Formula, Space group, Functional, Plasma frequency [eV]
Ca2MgGa3Al4, F-43m, ML-DFT-r2SCAN, 4.5
SrMn2GeN, "Cmcm, #63", ML-DFT-r2SCAN, 1.8
W-Mn-Ir compound W4MnIr3, "I4/mmm, #139", ML-DFT-r2SCAN, 4.8
SrFeO3 (strontium ferrate(IV)), "P6_3/mmc, #194", ML-r²SCAN+U, 1.9